Estimates, from a fitted model

-- ML-estimated forbidden gap of Rh2La(VO4)3 [P63/m] is 2.0 eV